ML estimates for known or invented materials

Calculations on orthorhombic InIr7Rh4 (space group No. 57) with ML-r²SCAN yield a bulk modulus of 301 GPa.

Calculations on amorphous Cu45Ba29Ca26 oxide with ML-r²SCAN (remark: a learned potential made the glass) yield a static dielectric constant of 13.8.